Estimates from a network trained on simulations for possibly hypothetical materials (not first-principles results)

compound, theory, remark, electron barrier from the first layer into the second [eV]
"InₓGa₁₋ₓAs (x = 0.125)–ZnₓMg₁₋ₓSe (x = 0.9375) heterointerface, pseudomorphic on GaAs(001)", ML-HSE06 + spin-orbit coupling, this method failed a lab check, 0.26
AlAs0.6875Sb0.3125/InP on In0.75Ga0.25As(001), ML-HSE06 + spin-orbit coupling, this method failed a lab check, -0.48